A fitted model's guesses for possibly hypothetical materials (not calculations).

Calculations on the LiCl(100)/monoclinic ZrO$_{2}$(11$\bar{1}$) heterojunction with ML-r2SCAN+rVV10 with HSE06 band edges yield a VBM of LiCl relative to ZrO$_{2}$ of -0.26 eV.
Calculations on the (10$\bar{1}$) surface plane of Cs$_{2}$NbF$_{7}$ (cesium niobium fluoride) in C2/c (from the bulk band edges) with ML-HSE06 yield a valence band maximum below the vacuum level of 9.20 eV.